# Values estimated by a neural network for known or invented materials (not simulated directly)

crystal & symmetry & case & theory & remark & result \\
\hline
HfOs/Si(111) contact, with segregated Sn & - & - & ML-r²SCAN with HSE06 band edges & this method failed a lab check & electron barrier 0.37 eV \\
Rb7Cl8 & C2/m & - & ML-r²SCAN+D4 & - & static dielectric constant 5.36 \\
Sn & I41/amd & dilute Be solute & ML-r²SCAN & - & heat of solution from its element 0.92 eV \\
BaAuV2Sn & I4mm & - & ML-r²SCAN & - & formation energy -0.33 eV/atom \\
NaZnPO4 & P21/c & Br on O's site & ML-r²SCAN with HSE06 band edges & further charges may be stable & transition level above valence band (+1/0) 3.95 eV \\
tetragonal LaNbO4 & - & - & ML-HSE06 & - & predicted band gap 5.87 eV \\
RbOH & Pnma & Rb vacancy, in the growth that favours it most & ML-r²SCAN with HSE06 band edges & further charges may be stable & formation energy with Fermi level in mid gap 0.34 eV \\
BaSr3S4 & I4/mmm, tetragonal & - & ML-r²SCAN and r²SCAN+rVV10 & - & static dielectric constant 11.7 \\
Rb2PdBr4 & P4/mmm, tetragonal & - & ML-HSE06+D3 & - & predicted band gap 2.76 eV \\
1L-arsenene in contact with Cu(100) & - & - & ML-r²SCAN+rVV10 & - & unrelaxed work of separation 1.23 J/m² \\
Li6Zn9N8 & Imm2 & - & ML-r²SCAN & - & hole mass 0.90 m_e \\
Co4Si3 & P21/m & (20-1) surface & ML-r²SCAN & - & work function 4.78 eV \\